{"compound": "K3AsTeSeS2", "space_group": "Pnma", "system": "(010) surface", "method": "ML-DFT (r2SCAN)", "surface energy [J/m^2]": 0.19}